{"formula": "LaCu₃Zn₃", "sg": "#59", "xc": "ML-r2SCAN", "interband ε2 (1 eV)": 44.2}
{"formula": "Zr₈RhPt₂", "sg": "#12", "xc": "ML-r2SCAN", "interband ε2 (1 eV)": 43.8}
{"formula": "Ca2UAl3Pt10", "sg": "P2/m", "xc": "ML-r2SCAN", "interband ε2 (1 eV)": 39.9}
{"formula": "Sc3IrCr7", "sg": "Cmcm", "xc": "ML-r2SCAN", "interband ε2 (1 eV)": 33.5}
{"formula": "Ta₂PtZn", "sg": "#47", "xc": "ML-r2SCAN", "interband ε2 (1 eV)": 30.1}
{"formula": "Ca₈Bi₅In", "sg": "#59", "xc": "ML-r²SCAN+rVV10", "interband ε2 (1 eV)": 5.8}
{"formula": "LaCo₂GeSi", "sg": "#129", "xc": "ML-r2SCAN", "interband ε2 (1 eV)": 30.2}
{"formula": "Y6CGa5", "sg": "C2/m", "xc": "ML-r2SCAN", "interband ε2 (1 eV)": 26.3}
{"formula": "Mo₅Ge₃C", "sg": "#193", "xc": "ML-r2SCAN", "interband ε2 (1 eV)": 46.3}
{"formula": "Ti₃RuGa₂", "sg": "#63", "xc": "ML-r2SCAN", "interband ε2 (1 eV)": 39.2}
{"formula": "Ta10Nb5Ga6Pt3", "sg": "C2/m", "xc": "ML-r2SCAN", "interband ε2 (1 eV)": 43.1}
{"formula": "Sr₄PdZn₃", "sg": "#25", "xc": "ML-r2SCAN", "interband ε2 (1 eV)": 27.4}
{"formula": "BaAl2Zn2H3Pd4", "sg": "P2221", "xc": "ML-r2SCAN", "interband ε2 (1 eV)": 29.1}
{"formula": "Ta2Nb4C5", "sg": "C2/m", "xc": "ML-r2SCAN", "interband ε2 (1 eV)": 37.3}
{"formula": "Sc₄MnNbB₅", "sg": "#111", "xc": "ML-r2SCAN", "interband ε2 (1 eV)": 29.1}
{"formula": "Ca₂Ti₂In₃Ga₆W₂", "sg": "#8", "xc": "ML-r2SCAN", "interband ε2 (1 eV)": 31.4}
{"formula": "Sc₃NiO", "sg": "#12", "xc": "ML-r2SCAN", "interband ε2 (1 eV)": 27.1}
{"formula": "Sc₄In₃Al", "sg": "#123", "xc": "ML-r2SCAN", "interband ε2 (1 eV)": 24.6}
{"formula": "CaZn2In", "sg": "Fm-3m", "xc": "ML-r2SCAN", "interband ε2 (1 eV)": 31.7}
{"formula": "Fe₂AgPAl", "sg": "#123", "xc": "ML-r2SCAN", "interband ε2 (1 eV)": 28.2}
{"formula": "Nb2CoRh9", "sg": "P4/mmm", "xc": "ML-r2SCAN", "interband ε2 (1 eV)": 62}
{"formula": "SrSnTe", "sg": "#129", "xc": "ML-r²SCAN+rVV10", "interband ε2 (1 eV)": 4.81}
{"formula": "Sc6SiTe5", "sg": "C2/m", "xc": "ML-r2SCAN", "interband ε2 (1 eV)": 8.1}
{"formula": "InPd₂Al₃", "sg": "#191", "xc": "ML-r2SCAN", "interband ε2 (1 eV)": 33.9}
{"formula": "Zr₂Pt₃Ge₄", "sg": "#64", "xc": "ML-r2SCAN", "interband ε2 (1 eV)": 31.9}
{"formula": "VPt₁₂Al₃", "sg": "#123", "xc": "ML-r2SCAN", "interband ε2 (1 eV)": 37.4}
{"formula": "Pd₈AuSi₂", "sg": "#12", "xc": "ML-r2SCAN", "interband ε2 (1 eV)": 33.4}
{"formula": "In₁₂Sb", "sg": "#191", "xc": "ML-r2SCAN", "interband ε2 (1 eV)": 82}
{"formula": "Nb8BSi2Sb4", "sg": "I-42m", "xc": "ML-r2SCAN", "interband ε2 (1 eV)": 32.8}
{"formula": "Ti4Ni3Ir3Rh4W3", "sg": "P21/m", "xc": "ML-r2SCAN", "interband ε2 (1 eV)": 39.4}
{"formula": "Pd₃CuAu₂", "sg": "#164", "xc": "ML-r2SCAN", "interband ε2 (1 eV)": 30.7}
{"formula": "MgIrSi", "sg": "#62", "xc": "ML-r2SCAN", "interband ε2 (1 eV)": 17.7}